A fitted model's guesses for known or invented materials (not simulated directly).

With ML-r²SCAN+rVV10, we obtain for the ScSi (001) (Cmcm)/Si3N4 (10-10) (P63/m) interface (remark: this method failed a lab check) a separation work of 2.49 J/m2.
Calculations on the MgWO4 (112) (I41/a)/HfO2 (001) (P42/nmc) interface with ML-r²SCAN+rVV10 (remark: this method failed a lab check) yield a separation work of 1.70 J/m2.
Calculations on the WC (10-11) (P-6m2)/Nd2O2Te (101) (I4/mmm) interface with ML-r²SCAN+rVV10 (remark: this method failed a lab check) yield a separation work of 1.72 J/m2.
With ML-r²SCAN+rVV10, we obtain for the BeS (110) (F-43m)/AlAs (110) (F-43m) interface (remark: this method failed a lab check) a separation work of 0.42 J/m2.
With ML-r²SCAN+rVV10, we obtain for the InSe (0001) (P63/mmc)/Na2PtO2 (001) (Immm) interface (remark: this method failed a lab check) a separation work of 0.38 J/m2.
Calculations on the AlO2H (100) (Pnma)/CuGaS2 (101) (I-42d) interface, fit 2 with ML-r²SCAN+rVV10 (remark: this method failed a lab check) yield a separation work of 0.40 J/m2.
Calculations on the CoSi (100) (P213)/Ni2Ge (100) (Pnma) interface with ML-r²SCAN+rVV10 (remark: this method failed a lab check) yield a separation work of 3.47 J/m2.
With ML-r²SCAN+rVV10, we obtain for the MnIr (101) (P4/mmm)/Sc5Si3 (0001) (P63/mcm) interface (remark: this method failed a lab check) a separation work of 3.59 J/m2.
With ML-r²SCAN+rVV10, we obtain for F-43m GaP(111)B on P63/mmc Nb4AlC3(0001) (remark: this method failed a lab check) a separation work of 3.48 J/m2.
With ML-r²SCAN+rVV10, we obtain for the ZrO2 (001) (P42/nmc)/Sr3Sn2O7 (100) (Cmcm) interface (remark: this method failed a lab check) a separation work of 1.04 J/m2.
Calculations on the KTaO3 (110) (Pm-3m)/Y3GaO6 (110) (Cmc21) interface with ML-r²SCAN+rVV10 (remark: this method failed a lab check) yield a separation work of 1.53 J/m2.
With ML-r²SCAN+rVV10, we obtain for Pnnm NiSb2(010) on R-3m Bi(01-12), fit 3 (remark: this method failed a lab check) a separation work of 0.74 J/m2.